Approximate values from a learned model for known or invented materials (not calculations):

Calculations on CoTiNbO6 (P4_2nm) with ML-r2SCAN+U yield a conduction-band effective mass of 1.42 m_e.

With ML-r2SCAN+rVV10, we obtain for RaB2O4 (Pna2_1) a conduction-band effective mass of 0.50 m_e.

Calculations on BaPdP2O7 (Pnma) with ML-DFT (r2SCAN) yield a conduction-band effective mass of 6.9 m_e.

With ML-r2SCAN+rVV10, we obtain for CaAuScS3 (Cmcm) a conduction-band effective mass of 0.94 m_e.

With ML-r2SCAN+rVV10, we obtain for Ca2TbAgSe4 (P2/m) a conduction-band effective mass of 0.46 m_e.

With ML-DFT (r2SCAN), we obtain for dysprosium orthotantalate (P2_1/c) a conduction-band effective mass of 1.19 m_e.

Calculations on Tl2PuI2Br4 (I4/m) with ML-r2SCAN+rVV10 yield a conduction-band effective mass of 11.8 m_e.

With ML-r2SCAN+rVV10, we obtain for RbK2InAs2 (Cmce) a conduction-band effective mass of 0.154 m_e.

With ML-r2SCAN+rVV10, we obtain for lithium tellurite (C2/c) a conduction-band effective mass of 1.52 m_e.

With ML-r2SCAN+rVV10, we obtain for Sn3RuPt2S12 (P2/m) a conduction-band effective mass of 1.29 m_e.

With ML-DFT (r2SCAN), we obtain for Li2NiWO4 (Pmn2_1) a conduction-band effective mass of 5.0 m_e.

With ML-DFT (r2SCAN), we obtain for BiGaTeO6 (P-31c) a conduction-band effective mass of 0.51 m_e.

Calculations on Ba2BiAlO6 (R-3m) with ML-DFT (r2SCAN) yield a conduction-band effective mass of 0.46 m_e.

With ML-DFT (r2SCAN), we obtain for SrTeF6 (C2/m) a conduction-band effective mass of 1.68 m_e.

With ML-r2SCAN+rVV10, we obtain for GeBiH9C5O12 (C2/m) a conduction-band effective mass of 4.4 m_e.

Calculations on YCuSnSeS2 (Cmcm) with ML-DFT (r2SCAN) yield a conduction-band effective mass of 0.65 m_e.